Predictions of a model fitted to DFT:

crystal  space group  functional  mh* (∥ c) [mₑ]
CH3O4PFe  R-3  ML-r2SCAN+rVV10  25
TlTcCl4  P-1, no. 2  ML-r2SCAN+rVV10  5
NiTi(BO3)2  R-3, no. 148  ML-r2SCAN+U  4
Rb5Mo3O12Cl  P3, no. 143  ML-r2SCAN  23
KYCdSe3  Cmcm  ML-r2SCAN+rVV10  1.6
KNdTeSe  Ima2  ML-r2SCAN+rVV10  2.3
CaNiPtO4  Imma, no. 74  ML-r2SCAN+U  2.3
Sr2CaUS6  P21/c, no. 14  ML-r2SCAN+rVV10  3
Ba2DyTaO6  R-3, no. 148  ML-r2SCAN  2.4
RbTlBiF6  P21/c  ML-r2SCAN  3
olivine-type NaLuSiO4  -  ML-r2SCAN  6
RbThTl5Br6Cl6  C2/c  ML-r2SCAN+rVV10  2.2